Estimated by a model fitted to DFT

estimated r²SCAN+rVV10 run on Ir2P(110) (Fm-3m) on top of PrPt2(110) (Fd-3m) finished: work of separation W_sep = 3.57 J m-2
estimated r²SCAN+rVV10 run on Hf5Te4(110) (I4/m) on top of YSi2(001) (I4_1/amd) finished: work of separation W_sep = 1.15 J m-2
estimated r²SCAN+rVV10 run on Bi4Se3(0001) (R-3m) on top of TiB(001) (Pnma) finished: work of separation W_sep = 2.39 J m-2
estimated r²SCAN+rVV10 run on ScSe(100) (Fm-3m) on top of RbLaS2(10-11) (R-3m) (remark: this method failed a lab check: work of separation) finished: work of separation W_sep = 0.32 J m-2
estimated r²SCAN+rVV10 run on CuPd(110) on MgF2(100) (rutile structure) (remark: this method failed a lab check: a work of adhesion's change between two substrates) finished: work of separation W_sep = 0.42 J m-2
estimated r²SCAN+rVV10 run on RbHoO2(0001) (R-3m) on top of LuVO4(100) (I4_1/amd) finished: work of separation W_sep = 0.41 J m-2
estimated r²SCAN+rVV10 run on NdRhO3(001) (Pnma) on top of BaTiO3(010) (Amm2) finished: work of separation W_sep = 2.61 J m-2
estimated r²SCAN+rVV10 run on CaAg(010) (Cmcm) on top of Mg2Sn(111) (Fm-3m) (remark: this method failed a lab check: work of separation) finished: work of separation W_sep = 1.1 J m-2
estimated r²SCAN+rVV10 run on P4/mmm NbRu(110) on Pm-3m RbCaF3(100) (remark: this method failed a lab check: work of separation) finished: work of separation W_sep = 1.18 J m-2
estimated r²SCAN+rVV10 run on P-6m2 ZrTe(10-11) on Fm-3m Pt(100) finished: work of separation W_sep = 4.13 J m-2
estimated r²SCAN+rVV10 run on Pt3Si(11-1) (C2/m) on top of MgAu(110) (Pm-3m) finished: work of separation W_sep = 2.72 J m-2
estimated r²SCAN+rVV10 run on TiAl3(101) (I4/mmm) on top of Nb2C(100) (Pnma) finished: work of separation W_sep = 4.15 J m-2